Machine-learning estimates, not calculations

ML-estimated HSE06 predicts that a complex of an interstitial Co atom and the O vacancy at nearest-neighbour separation in monoclinic ZrO2 (remark: shallow levels aren't counted) has a (+3/+2) level measured from the valence band maximum of 3.33 eV. estimated HSE06 gives a complex of an Ag_Hf substitution and cadmium at a hafnium site in polar orthorhombic HfO2 (remark: shallow levels aren't counted) an energy of the +2/+1 transition above the valence band top of 0.24 eV. estimated hybrid DFT (HSE06) predicts that Ga on Si's site next to vanadium (V, which isn't a vacancy) on Si's site in 4H-SiC in P63mc (remark: shallow levels aren't counted) has a transition level above valence band (-1/-2) of 2.56 eV. ML-predicted HSE06 gives the N_O substitutional defect and Ga on the Al sublattice side by side in sapphire (Al2O3) (remark: shallow levels aren't counted) a +1/0 level relative to the VBM of 1.34 eV. ML-estimated HSE06 gives a complex of substitutional In on the B sublattice and substitutional W on the B sublattice in BN in F-43m (remark: shallow levels aren't counted) a E(+3/+2) − E_VBM of 1.56 eV. surrogate HSE06 gives Mn at an interstitial site as a nearest neighbour of a single N vacancy in β-Si3N4 (remark: shallow levels aren't counted) a thermodynamic 0/-1 level above the valence band of 3.9 eV. estimated HSE06 gives the Re-on-Ga substitution adjacent to Cu occupying one Ga site in cubic GaAs (remark: shallow levels aren't counted) a location of ε(+1/0) above the valence band edge of 0.06 eV. ML-estimated HSE06 predicts that the Na_i-O_i pair in α-quartz SiO2 (remark: shallow levels aren't counted) has a transition level above valence band (0/-1) of 3.26 eV.